These calculated values have been blurred a little, so none is exact.

Estimated binding energy (positive if they attract) (Nb_Zr(0) + H_i(+1) → Nb_Zr–H_i(+1)) for Nb on Zr's site next to interstitial H in monoclinic ZrO2 (P21/c) (approximate PBE0): about -0.19 eV.
Note that the approximate DFT-r2SCAN migration barrier (in all three dimensions) for migration of the Se_{As}–V_{As} pair in zincblende gallium(III) arsenide (2- charge state) is about 3.1 eV.
For substitutional In on Ge or Si sites at the Si0.75Ge0.25/Si(001) interface (2D concentration of 1.69×10¹⁴ atoms per cm²) (remark: the alloy is an ordered stand-in), approximate DFT-HSE06 gives the segregation energy (from the interior of Si0.75Ge0.25) as about 0.1 eV.
Note on PtGe2 on top of InGaAs2 (110) (remark: this method failed a lab check: a barrier's change between two contacts on one III–V crystal; this method failed a lab check: a barrier's change between two nitrides or other such compounds on Si or Ge): electron barrier with approximate r2SCAN with HSE06 band edges is 0.4 eV.
Within approximate HSE06 + spin-orbit coupling, the hole barrier from the first layer into the second for In0.1875Al0.125Ga0.6875N/AlxGa1−xN (x = 0.1875), (0001) orientation, at the in-plane lattice constant of ZnO (remark: this method failed a lab check: barrier for holes) comes to about 0.07 eV.
